Estimates, from a fitted model

# ML-estimated forbidden gap [eV]; ML-estimated static permittivity; ML-estimated shear modulus [GPa]
MgHg4Te5: 0.26, 17.9, 14
SnTe8C2F6: 1.5, 13.9, 7.6
VSmSe4: 0.8, 15.1, 20
In0.3Sb0.7: 0.38, 38.8, 19
Cu0.01In0.2Bi1.8SeS2: 0.8, 77, 20
CsLi6Ti3F19: 5.7, 7.2, 23
NaSnAsO4: 3.8, 9.3, 28
DyMg3Ag3P4: 1.0, 20.4, 43
SrGa2Se2S2: 3.3, 9.6, 23
YFe0.94Al0.06O3: 2.2, 25.1, 80
orthorhombic VCrCl [Pmmn, orthorhombic]: 1.1, 10.6, 35
AgCuHgSiSe4: 1.2, 14.1, 19
Cu2CdGeS3.6Se0.4: 1.9, 10.1, 27
monoclinic RbH3C2S3 [P21/c, monoclinic]: 3.9, 5.4, 5.8
Ba3La2(PS4)4: 3.6, 10.5, 17
Na0.9Li0.1B3P2S10: 3.4, 6.6, 11